Approximate values from a learned model for materials that may not exist (not calculations).

Calculations on a (130) slab of monoclinic Be2Zn3O5 [C2, No. 5] with ML-r2SCAN yield a CO adsorption energy (r2SCAN) of -0.8 eV. Calculations on the Mg_Al defect in tetragonal silver aluminum disulfide (AgAlS2) [I-42d, No. 122] (under the most favorable growth conditions for the defect) with ML-r²SCAN with HSE06 band edges (remark: further charges may be stable) yield a formation energy ΔEf with the Fermi level at the center of the bandgap of 0.1 eV. Calculations on non-crystalline Si0.47Ti0.35B0.18O1.91 with ML-r2SCAN (remark: a learned potential made the glass) yield a zero-frequency dielectric constant of 7.1. With ML-r²SCAN+rVV10, we obtain for amorphous Si54B46 oxynitride with 62% N (remark: a learned potential made the glass) a material density of 2.5 g/cm^3.